compound; symmetry; system; functional; remark; result
Ca3Ta; I4/mmm; -; ML-DFT (r2SCAN); -; plasma frequency 2.42 eV
(10-11) rhombohedral Mg3AgBi2Sb6 surface; R-3; -; ML-RPBE; -; adsorption energy of atomic oxygen at the GGA-RPBE level 0.13 eV
GdSi2/GaN(000-1) interface; -; -; ML-r2SCAN with HSE06 band edges; "this method failed a lab check; 4f levels left out"; Φ_Bn 0.69 eV
(0001) rhombohedral MnIn2Al4 surface; R-3m; -; an ML model of the study of adsorption in HSE06+D4 (starting from r2SCAN's structures); -; energy of adsorption of CO from the D4-corrected HSE06 hybrid functional -0.42 eV
orthorhombic CdYScO4; Pnma; K_i defect; an ML model of the study of a defect (r2SCAN, against HSE06's band edges, with one trapped carrier's self-interaction removed); further charges may be stable; mid-gap defect formation energy in the most favourable chemical-potential limit 4.59 eV
(012) orthorhombic VFeRuPt surface; Pmmm; -; ML-DFT (r2SCAN); -; specific surface energy 2.47 J m⁻²
monolayer WSSe (S side down) on Cu3Au(111); -; -; ML-r2SCAN+rVV10 with HSE06 band edges; this method failed a lab check; Φ_Bn 0.47 eV
tetragonal La3ScCu4; P4/mmm; -; ML-DFT (r2SCAN); -; shear modulus μ 22.9 GPa
CaPaMnNi4Mo2O14; I-4; (123) surface; ML-r2SCAN+U+rVV10; -; ionisation energy 5.21 eV
monolayer Bi2Se3 on TiSe2; -; -; ML-r2SCAN+rVV10 with HSE06 band edges; this method failed a lab check; Φ_Bn 0.00 eV
monoclinic Rb2Zn3(SeO3)4; P21/c; -; ML-DFT (r2SCAN); without LO-TO splitting; top zone-centre optical mode 859 cm⁻¹
(130) orthorhombic Y3Ta5Cr13AuC17 surface; Imm2; -; ML-DFT (r2SCAN); -; r²SCAN ΔE_ads(S) -2.64 eV
trigonal Tb4O5Se; P-3m1; -; ML-DFT (r2SCAN); -; shear modulus μ 64 GPa
Ba3Nb3V8Os2O32; P-3m1; -; ML-r2SCAN+U; without LO-TO splitting; top zone-centre optical mode 959 cm⁻¹
LaCu2NiGeC; Pmmn; (010) surface; ML-r2SCAN+rVV10; -; work function Φ 3.96 eV
orthorhombic BiAsTe3; Pnma; -; ML-r2SCAN+rVV10; -; bulk modulus B_0 25.3 GPa
CdSiP; C2; (130) surface; ML-r2SCAN+rVV10; -; specific surface energy 0.89 J m⁻²
orthorhombic K2As3; Fmmm; -; ML-r2SCAN and r2SCAN+rVV10; -; ε_∞ 5.94
NiNb2O6; P21/c; (001) surface, from the bulk band edges; ML-DFT (r2SCAN); -; ionisation energy 7.59 eV
spinel Sc2CdS4; -; -; ML-DFT (r2SCAN); -; static relative permittivity 15.1
monoclinic LiAl4O5(OH)3; C2; -; ML-DFT (r2SCAN); -; bulk modulus B_0 143 GPa
orthorhombic Mg2(TeO3)Br2; Pccn; bromine vacancy (V_Br) diffusion, ion charge: -1, path: the easiest; ML-r2SCAN+rVV10 on a learned potential's paths; -; activation energy for migration 0.83 eV
Rb2Zn2O3; P21/c; Eu on Rb's site; ML-hybrid DFT (HSE06); further charges may be stable; (0/-1) charge transition level above the VBM 3.47 eV
orthorhombic FeY2Cu4Si4; Immm; -; ML-DFT (r2SCAN); -; plasma frequency 2.48 eV